Surrogate-model predictions for possibly hypothetical materials (not first-principles results)

Nb(110)/La2SiO5(−101) was studied in ML-r²SCAN+rVV10 with HSE06 band edges, where its n-type Schottky barrier equals 1.9 eV.
Within ML-r²SCAN+rVV10, In(101) on N-ended Ta2N(11−21) (ε-Fe2N structure) (remark: this method failed a lab check) is found to have an interfacial work of separation of 1.3 J/m^2.
Within ML-r²SCAN+rVV10, the (130) surface of MgHf4N6 (space group Cmcm) is found to have an ionization potential (IP) of 4.1 eV.
the AlAsP (6.25% P)/AlGaAs (6.25% Al) heterojunction, strained to GaAs (001) was studied in ML-HSE06 with spin–orbit coupling (remark: this method failed a lab check), where its VBO (AlAs0.9375P0.0625 relative to Al0.0625Ga0.9375As) equals -0.6 eV.